Machine-learning estimates, not calculations

Cu (111) on top of AlPO4 (0001); ML-r2SCAN+rVV10 (remark: this method failed a lab check: work of separation); work of separation 1.08 J/m²
Pnma Pt3Ge2(101) on Pnma Co2Si(100); ML-r2SCAN+rVV10; work of separation 3.78 J/m²
cubic ZrO2 (111) on top of RuSi (110); ML-r2SCAN+rVV10; work of separation 1.16 J/m²
ZrRu (110) on top of Ba2ZnAs2 (010); ML-r2SCAN+rVV10 (remark: this method failed a lab check: work of separation); work of separation 1.45 J/m²
LaBO3 (101) on top of ScAlN2 (010) [wurtzite (10-10)]; ML-r2SCAN+rVV10; work of separation 1.77 J/m²
Ti2GaN (0001) on top of Hf2N2S (0001); ML-r2SCAN+rVV10 (remark: this method failed a lab check: work of separation); work of separation 3.48 J/m²
LiBr (110) on top of Lu2Si2O7 (110); ML-r2SCAN+rVV10; work of separation 0.59 J/m²
Pd2B (101) on top of LaGa2 (10-11); ML-r2SCAN+rVV10; work of separation 2.58 J/m²
Pnma PtSi(100) on R-3m LiCoO2(10-14); ML-r2SCAN+rVV10 (remark: this method failed a lab check: work of separation); work of separation 2.21 J/m²
MgTe2 (110) on top of Rb2PtCl6 (110); ML-r2SCAN+rVV10; work of separation 0.28 J/m²
P-31m Ta2N(10-10) on P42/n Nb3Si(110); ML-r2SCAN+rVV10; work of separation 4.85 J/m²
TiRu (110) on top of AgAlTe2 (110); ML-r2SCAN+rVV10 (remark: this method failed a lab check: work of separation); work of separation 2.23 J/m²
TbHg (111) on top of TaB2 (10-11); ML-r2SCAN+rVV10; work of separation 2.55 J/m²
tetragonal GeO2 (100) on top of Rh2S3 (001); ML-r2SCAN+rVV10; work of separation 0.56 J/m²
I4/mmm Hf3Te2(001) on P-43m Cu3TaSe4(100); ML-r2SCAN+rVV10 (remark: this method failed a lab check: work of separation); work of separation 0.51 J/m²
Cr3C2 (001) on top of Cu2CdSiTe4 (001); ML-r2SCAN+rVV10 (remark: this method failed a lab check: work of separation); work of separation 2.06 J/m²
Ba3MgNb2O9 (01-11) on top of PtAs2 (110); ML-r2SCAN+rVV10; work of separation 0.8 J/m²
BaF2 (110)–Ag (001) interface; ML-r2SCAN+rVV10 (remark: this method failed a lab check: a work of adhesion's change between two substrates); work of separation 0.37 J/m²
TiRe (100) on top of PbTe (111); ML-r2SCAN+rVV10 (remark: this method failed a lab check: work of separation); work of separation 2.26 J/m²
ScPd3 (111) on top of TaGe2 (0001); ML-r2SCAN+rVV10; work of separation 3.49 J/m²
ilmenite-type CaSnO3 (0001) on top of BaMg2P2 (0001); ML-r2SCAN+rVV10; work of separation 1.05 J/m²
Pm-3m CoGa(111) on P21/m NbSe3(10-1); ML-r2SCAN+rVV10; work of separation 1.57 J/m²
V3B4 (001) on top of InGaSb2 (001) [zincblende (100)]; ML-r2SCAN+rVV10 (remark: this method failed a lab check: work of separation); work of separation 2.7 J/m²
Fdd2 Au2O3(010) on I-42d ZnSiAs2(110); ML-r2SCAN+rVV10; work of separation 3.06 J/m²